formula & symmetry & functional & remark & result \\
\hline
monoclinic Al$_{2}$O$_{3}$ (100) with a face-centered cubic Pd (100) overlayer, coincidence cell 2 & - & ML-r2SCAN+rVV10 with HSE06 band edges & this method failed a lab check & n-type SBH 2.97 eV \\
La$_{16}$Zr$_{8}$Sb$_{3}$ & #71 & ML-PBEsol & - & predicted VBM–CBM gap 0.00 eV \\